compound, space group, case, method, result
KIn6AsPtO16, P6_3mc, -, ML-r2SCAN, energy of zero-point lattice vibrations 66 meV/atom
Mg3GaRhO6, R3m, -, ML-r2SCAN, Fröhlich α (electrons) 1.4
Ca2RhAg3, R-3m, -, ML-r2SCAN, absorption cross section per unit volume of a small sphere in water from 400 to 700 nm 23 μm²/μm³
silver nitrate, R-3c, (10-14) surface plane, ML-r²SCAN+U, offset of occupied surface levels above the VB edge 0.23 eV
Zr4Nb6Co36GeP22, P-6, -, ML-r2SCAN, ρλ along the most favorable axis 36 ×10⁻¹⁶ Ω m²
Y2ZrPt9, P4/mmm, -, ML-r2SCAN, first (lowest) plasmon energy 13 eV
trichlorosulfonium tetrachloroaluminate, Pc, -, ML-r²SCAN+rVV10 shifted to the HSE06 gap, photovoltaic efficiency limit of a 0.5 μm film from direct optical transitions 0 %
SrMoAs, P4/nmm, -, ML-r2SCAN, maximum on-site magnetic moment 0.18 Bohr magnetons